Task: estimate the ML-r2SCAN+rVV10 result for non-crystalline tungsten strontium zirconium silicon oxide (Sr/(W+Sr+Zr+Si) = 0.3, Zr/(W+Sr+Zr+Si) = 0.2, Si/(W+Sr+Zr+Si) = 0.09) (remark: a learned potential made the glass).
Answer: tensile modulus 51 GPa

Q: What does ML-r2SCAN+rVV10 give for a-Sn-Ge (14 at.% Ge, balance Sn) (remark: a learned potential made the glass)?
A: The tensile modulus is 48 GPa.

Task: estimate the ML-r2SCAN+rVV10 result for non-crystalline LaYON (31.1 at.% La, 14 at.% Y, 29.7 at.% O and 25.3 at.% N) (remark: a learned potential made the glass).
Answer: tensile modulus 72 GPa

Q: What does ML-r2SCAN+rVV10 give for amorphous Ta43Ti42Hf15 oxide (remark: a learned potential made the glass)?
A: The tensile modulus is 107 GPa.

Q: What does ML-DFT (r2SCAN) give for amorphous Co84Si7Hf5B4 (remark: a learned potential made the glass; the modulus is about 15% above a fully relaxed glass's)?
A: The tensile modulus is 158 GPa.

Q: What does ML-DFT (r2SCAN) give for a-Co-B-Al-Ca (16 at.% B, 10 at.% Al and 7 at.% Ca, balance Co) (remark: a learned potential made the glass; the modulus is about 15% above a fully relaxed glass's)?
A: The tensile modulus is 132 GPa.

Task: estimate the ML-r2SCAN+rVV10 result for non-crystalline S-Ga-Ni (44 at.% Ga and 5 at.% Ni, balance S) (remark: a learned potential made the glass).
Answer: tensile modulus 59 GPa

Q: What does ML-r2SCAN+rVV10 give for non-crystalline SiSrON (34.5 at.% Si, 4.7 at.% Sr, 34.6 at.% O and 26.1 at.% N) (remark: a learned potential made the glass)?
A: The tensile modulus is 122 GPa.

Task: estimate the ML-r2SCAN+rVV10 result for non-crystalline magnesium zirconium strontium oxide (Zr/(Mg+Zr+Sr) = 0.26, Sr/(Mg+Zr+Sr) = 0.22) (remark: a learned potential made the glass).
Answer: tensile modulus 101 GPa

Task: estimate the ML-r2SCAN+rVV10 result for amorphous Ba52Nb35Mo13 oxide (remark: a learned potential made the glass).
Answer: tensile modulus 43 GPa

Task: estimate the ML-r2SCAN+rVV10 result for non-crystalline zirconium yttrium strontium oxide (Y/(Zr+Y+Sr) = 0.24, Sr/(Zr+Y+Sr) = 0.11) (remark: a learned potential made the glass).
Answer: tensile modulus 120 GPa

Q: What does ML-r2SCAN+rVV10 give for non-crystalline aluminum zirconium lanthanum oxide (Zr/(Al+Zr+La) = 0.32, La/(Al+Zr+La) = 0.24) (remark: a learned potential made the glass)?
A: The tensile modulus is 117 GPa.

Task: estimate the ML-r2SCAN+rVV10 result for non-crystalline germanium hafnium oxide (Ge₀.₆Hf₀.₄O₂) (remark: a learned potential made the glass).
Answer: tensile modulus 84 GPa

Task: estimate the ML-r2SCAN+rVV10 result for non-crystalline gallium zinc tin oxide (Zn/(Ga+Zn+Sn) = 0.33, Sn/(Ga+Zn+Sn) = 0.23) (remark: a learned potential made the glass).
Answer: tensile modulus 113 GPa

Task: estimate the ML-r2SCAN+rVV10 result for non-crystalline tantalum silicon titanium oxide (Si/(Ta+Si+Ti) = 0.36, Ti/(Ta+Si+Ti) = 0.17) (remark: a learned potential made the glass).
Answer: tensile modulus 79 GPa

Task: estimate the ML-r2SCAN+rVV10 result for amorphous Si95Mg5 oxynitride with 59% N (remark: a learned potential made the glass).
Answer: tensile modulus 182 GPa

Task: estimate the ML-r2SCAN+rVV10 result for amorphous Si66W26Al8 oxide (remark: a learned potential made the glass).
Answer: tensile modulus 50 GPa

Q: What does ML-r2SCAN+rVV10 give for non-crystalline Te-Zr-Ge (36 at.% Zr and 12 at.% Ge, balance Te) (remark: a learned potential made the glass)?
A: The tensile modulus is 42 GPa.

Q: What does ML-r2SCAN+rVV10 give for non-crystalline Si-C-B-Ni (32 at.% C, 21 at.% B and 13 at.% Ni, balance Si, 1.775 g/cc) (remark: a learned potential made the glass)?
A: The tensile modulus is 101 GPa.

Q: What does ML-r2SCAN+rVV10 give for non-crystalline lutetium strontium zirconium oxide (Sr/(Lu+Sr+Zr) = 0.28, Zr/(Lu+Sr+Zr) = 0.21) (remark: a learned potential made the glass)?
A: The tensile modulus is 95 GPa.

Task: estimate the ML-r2SCAN+rVV10 result for non-crystalline strontium germanium oxide (Ge/(Sr+Ge) = 0.3) (remark: a learned potential made the glass).
Answer: tensile modulus 57 GPa

Task: estimate the ML-r2SCAN+rVV10 result for non-crystalline silicon zinc oxide (Zn/(Si+Zn) = 0.42) (remark: a learned potential made the glass).
Answer: tensile modulus 67 GPa

Q: What does ML-r2SCAN+rVV10 give for amorphous Cu63Zr25Te12 oxide (remark: a learned potential made the glass)?
A: The tensile modulus is 84 GPa.

Q: What does ML-r2SCAN+rVV10 give for non-crystalline Se-Si-Te (25 at.% Si and 9 at.% Te, balance Se) (remark: a learned potential made the glass)?
A: The tensile modulus is 12 GPa.